Rough figures, taken from calculations and perturbed at random

4H-SiC in P63mc, B on C's site next to a vacancy of C
functional: approximate DFT-HSE06
binding energy (positive means attraction) for n-type limit, E_F = E_c: -0.42 eV